Estimated by a model fitted to DFT

{"compound": "o-hafnium(IV) oxide", "space_group": "Pca2_1", "system": "complex formed by a N substitutional on O and a N substitutional on O", "method": "ML-predicted DFT-HSE06", "binding energy (positive if they attract) (N_O(+1) + N_O(+1) → N_O–N_O(+2)) [eV]": 3.03}
{"compound": "elemental silicon-I", "system": "complex formed by H in an interstitial position and vanadium in an interstitial position", "method": "ML-DFT-HSE06", "binding energy (positive if they attract) (H_i(0) + vanadium_i(+1) → H_i–vanadium_i(+1)) [eV]": 1.86}
{"compound": "InGaZnO4 (indium gallium zinc oxide)", "space_group": "P2/m", "system": "complex formed by a La substitutional on Ga and a Zn antisite on the Ga site, ordered alloy", "method": "surrogate DFT-HSE06", "binding energy (positive if they attract) (Fermi level at the conduction band's bottom) [eV]": 0.09}
{"compound": "rhombohedral lanthanum aluminium oxide", "space_group": "R-3c", "system": "complex formed by an As substitutional on Al and a Ga substitutional on O", "method": "surrogate DFT-HSE06", "binding energy (positive if they attract) (As_Al(0) + Ga_O(-1) → As_Al–Ga_O(-1)) [eV]": 1.24}
{"compound": "2H-WS2", "space_group": "P63/mmc", "system": "Mg on W's site next to Zr on W's site", "method": "estimated DFT-HSE06", "binding energy (positive if they attract) (between neutral defects) [eV]": 0.82}
{"compound": "cubic diindium trioxide", "system": "complex formed by a Ge substitutional on In and Co in an interstitial position", "method": "ML-predicted DFT-HSE06", "binding energy (positive if they attract) (between neutral defects) [eV]": -0.16}
{"compound": "anatase (titanium(IV) oxide)", "system": "complex formed by a B substitutional on Ti and a Ta substitutional on Ti", "method": "ML-predicted DFT-HSE06", "binding energy (positive if they attract) (between neutral defects) [eV]": 2.95}
{"compound": "CuAu-type In0.5Ga0.5As", "system": "complex formed by a Zr substitutional on In and a missing As atom, ordered alloy", "method": "ML-estimated DFT-HSE06", "binding energy (positive if they attract) (Zr_In(+1) + v_As(+1) → Zr_In–v_As(+2)) [eV]": -0.33}
{"compound": "zinc-blende indium monophosphide", "system": "complex formed by F in an interstitial position and Li in an interstitial position", "method": "ML-predicted DFT-HSE06", "binding energy (positive if they attract) (Fermi level at the conduction band's bottom) [eV]": 0.57}
{"compound": "wurtzite gallium mononitride", "space_group": "P6_3mc", "system": "complex formed by an As substitutional on Ga and a P substitutional on Ga", "method": "ML-predicted DFT-HSE06", "binding energy (positive if they attract) (Fermi level at mid-gap) [eV]": -1.22}
{"compound": "ZnTe (zinc telluride)", "space_group": "F-43m", "system": "complex formed by a Zr substitutional on Zn and Ni in an interstitial position", "method": "ML-estimated DFT-HSE06", "binding energy (positive if they attract) (Zr_Zn(0) + Ni_i(0) → Zr_Zn–Ni_i(0)) [eV]": 0.32}
{"compound": "low quartz (silicon(IV) oxide)", "system": "complex formed by a missing O atom and H in an interstitial position", "method": "surrogate DFT-HSE06", "binding energy (positive if they attract) (v_O(0) + H_i(+1) → v_O–H_i(+1)) [eV]": 0.99}
{"compound": "zircon (ZrSiO4)", "system": "complex formed by a Mg substitutional on Si and a S substitutional on O", "method": "estimated DFT-HSE06", "binding energy (positive if they attract) (Mg_Si(-2) + S_O(0) → Mg_Si–S_O(-2)) [eV]": 0.34}
{"compound": "4H-carborundum", "system": "complex formed by a Cu substitutional on C and a P substitutional on Si", "method": "surrogate DFT-HSE06", "binding energy (positive if they attract) (Fermi level at the conduction band's bottom) [eV]": 2.29}
{"compound": "wurtzite zinc monoxide", "system": "complex formed by an Ag substitutional on Zn and a missing Zn atom", "method": "surrogate DFT-HSE06", "binding energy (positive if they attract) (between neutral defects) [eV]": 0.8}
{"compound": "zinc-blende ZnS", "space_group": "F-43m", "system": "La on Zn's site next to a vacancy of Zn", "method": "surrogate DFT-HSE06", "binding energy (positive if they attract) (between neutral defects) [eV]": 3.28}
{"compound": "ordered Hf0.5Zr0.5O2", "space_group": "Pc", "system": "complex formed by an Y substitutional on Zr and K in an interstitial position, ordered alloy", "method": "surrogate DFT-HSE06", "binding energy (positive if they attract) (Y_Zr(-1) + K_i(+1) → Y_Zr–K_i(0)) [eV]": 0.24}
{"compound": "θ-aluminum(III) oxide", "system": "complex formed by a Hf substitutional on Al and an In substitutional on Al", "method": "estimated DFT-HSE06", "binding energy (positive if they attract) (Hf_Al(-1) + In_Al(0) → Hf_Al–In_Al(-1)) [eV]": 0.5}
{"compound": "β-gallium sesquioxide", "space_group": "C2/m", "system": "complex formed by an Al substitutional on Ga and Mn in an interstitial position", "method": "estimated DFT-HSE06", "binding energy (positive if they attract) (Al_Ga(0) + Mn_i(0) → Al_Ga–Mn_i(0)) [eV]": -0.01}
{"compound": "C", "space_group": "Fd-3m", "system": "B on C's site next to interstitial K", "method": "ML-DFT-HSE06", "binding energy (positive if they attract) (Fermi level at the conduction band's bottom) [eV]": 1.24}
{"compound": "zinc-blende ZnSe", "system": "complex formed by a Te substitutional on Se and Li in an interstitial position", "method": "surrogate DFT-HSE06", "binding energy (positive if they attract) (Te_Se(0) + Li_i(+1) → Te_Se–Li_i(+1)) [eV]": 0.12}
{"compound": "Cu2O", "space_group": "Pn-3m", "system": "Al on Cu's site next to In on Cu's site", "method": "ML-predicted DFT-HSE06", "binding energy (positive if they attract) (Fermi level at mid-gap) [eV]": -0.06}
{"compound": "rutile tin(IV) oxide", "space_group": "P4_2/mnm", "system": "complex formed by a Zn substitutional on Sn and a Zr substitutional on Sn", "method": "ML-estimated DFT-HSE06", "binding energy (positive if they attract) (Fermi level at the valence band's top) [eV]": 0.31}
{"compound": "zinc-blende Si0.5Ge0.5", "system": "complex formed by an As substitutional on Ge and a missing Si atom, ordered alloy", "method": "estimated DFT-HSE06", "binding energy (positive if they attract) (between neutral defects) [eV]": 1.79}